Estimated by a model fitted to DFT

monoclinic HfO2 in P21/c, K at a site normally held by Hf as a nearest neighbour of Mg at a site normally held by Hf / estimated HSE06 / binding energy for all-neutral constituents: 1.7 eV
4H-SiC, Bi_C-K_i pair / estimated HSE06 / binding energy of the neutral pair: 1.45 eV
θ-Al2O3, 1NN complex of B occupying one Al site with B on the Al sublattice / ML-estimated HSE06 / binding energy (positive if they attract) (B_Al(0) + B_Al(+1) → B_Al–B_Al(+1)): 0.45 eV
wurtzite GaN, first-neighbour pair formed by In on the Ga sublattice and interstitial Co / surrogate HSE06 / fixed-charge binding energy for In_Ga(0) + Co_i(+2) → In_Ga–Co_i(+2): 0.02 eV
α-quartz SiO2, Si interstitial directly beside P on the Si sublattice / ML-HSE06 / charge-conserving binding energy for P_Si(+1) + Si_i(-1) → P_Si–Si_i(0): 2.81 eV
sinoite (Si2N2O), single Na atom replacing Si directly beside Cl substituting for O / ML-predicted HSE06 / stabilization energy of the pair in Cl_O(+1) + Na_Si(+1) → Cl_O–Na_Si(+2): 1.17 eV
zinc-blende GaAs in F-43m, vacant Ga site and Se substituting for As on neighbouring sites / ML-estimated HSE06 / complex binding energy, Se_As(+1) + v_Ga(-3) → Se_As–v_Ga(-2): 1.41 eV
anatase TiO2, vacancy on the O site beside Zn at a Ti site / estimated HSE06 / binding energy (positive if they attract) (Fermi level at the conduction band's bottom): 0.78 eV
hafnon, HfSiO4, Si atom occupying a Hf site paired with a Cl interstitial / ML-HSE06 / energy released by the reaction Si_Hf(0) + Cl_i(+1) → Si_Hf–Cl_i(+1): 1.66 eV
silicon, complex of interstitial C and a Si atom at an interstitial site / surrogate HSE06 / binding energy (positive if they attract) (C_i(0) + Si_i(0) → C_i–Si_i(0)): 3.27 eV
monoclinic ZrO2, Na on Zr's site next to Si on Zr's site / estimated HSE06 / pair binding energy (Na_Zr(-1) + Si_Zr(+1) → Na_Zr–Si_Zr(0)): 1.32 eV
β-Ga2O3, As substituting for O next to a Si atom occupying a Ga site / estimated HSE06 / energy lowering upon pairing, As_O(+5) + Si_Ga(+1) → As_O–Si_Ga(+6): -1.36 eV
rutile GeO2, C_O substitutional defect adjacent to Be at an interstitial site / ML-predicted HSE06 / binding energy associated with C_O(0) + Be_i(+2) → C_O–Be_i(+2): 0.6 eV
InGaZnO4 in P2/m, Mg replacing a Ga atom paired with Ta replacing an In atom, an ordered alloy / surrogate HSE06 / binding energy (positive if they attract) (Mg_Ga(-1) + Ta_In(+2) → Mg_Ga–Ta_In(+1)): 0.69 eV
zinc-blende InP, Mg in place of one In atom paired with a F interstitial / surrogate HSE06 / binding energy (positive if they attract) (Mg_In(-1) + F_i(-1) → Mg_In–F_i(-2)): -0.13 eV
zinc-blende ZnS, nearest-neighbour pair of Nb on the Zn sublattice and F occupying one S site / ML-estimated HSE06 / binding energy of the -2 complex: 0.61 eV